Estimates, from a fitted model

ML-estimated band gap [eV]:
Co₀.₆Pd₀.₄Al₂O₄: 2.64
KYGeO4 [Pnma]: 5.34
BaSr₂Eu₆TeO₁₅: 3.18
Ge₀.₉₉Ba₀.₀₁S: 1.63
NbAgCl₆: 2.47
Zn₀.₉₄S₀.₈₅Ga₀.₁₅P₀.₀₆: 2.64
CsPb₂Ta₃O₁₀: 3.29
Li₀.₈₉Al₀.₁Zn₀.₁₁Ge₁.₉N₃: 3.79